Estimates, from a fitted model

Figure 3. Structure of Sc0.58Zr0.42Al3, whose ML-estimated linear thermal expansivity is 12.7 10⁻⁶ K⁻¹.
The ML-estimated linear thermal expansion coefficient of CuPd4 takes the value 12.1 10⁻⁶/K.
Property summary for BaCrFe2O7: ML-estimated thermal expansion coefficient, 8.3 10⁻⁶/K.
Among its properties, La3.24Sn0.76 has an ML-estimated coefficient of linear thermal expansion of 13.1 10⁻⁶/K.